InP0.625As0.375–Al0.375Ga0.625Sb heterointerface, coherently strained to (001)-oriented AlP; ML-HSE06 + spin-orbit coupling (remark: this method failed a lab check); valence-band offset (InAs0.375P0.625 minus Ga0.625Al0.375Sb) -1.01 eV
SnGeBr8 (space group Fddd); ML-HSE06 hybrid DFT; predicted bandgap 2.98 eV
SeO3 (010) surface (space group P2_12_12_1), from the bulk band edges; ML-HSE06 hybrid DFT; ionization energy 10.92 eV
VRh3 on ZnO(000-1); ML-r2SCAN meta-GGA; interface energy per unit area 1.15 J/m2
Si3TiO6 (space group Cmc2_1); ML-r2SCAN meta-GGA; effective mass of holes 5.4 m_0
ZrMnCoP2 (116) surface (space group I-4m2); ML-DFT (PBEsol); surface energy σ 1.97 J/m2
Li3Tl3ZnBr8 (space group P321); ML-r2SCAN+rVV10; me* 0.67 m_0
BaHBiO4·H2O (space group Pbca); ML-r2SCAN meta-GGA; me* 0.98 m_0
Sr2Mg2GeSn (space group P4mm), Pm on Sr's site, in the growth that favours it most; ML-r2SCAN with HSE06 band edges (remark: further charges may be stable); formation energy with the Fermi level at midgap 0.29 eV
SrNbO3 (space group Pm-3m), neutral vacant strontium site (VSr), strontium-rich environment; ML-r2SCAN meta-GGA; E_form 1.89 eV
Cu2As2O7 (space group P422); ML-r2SCAN, quasi-harmonic to first order; r2SCAN-calculated average linear thermal expansivity at T = 300 K 7.3 10⁻⁶/K
Sr2In2O5 (space group P2_1/m); ML-r2SCAN meta-GGA; high-frequency relative permittivity 3.89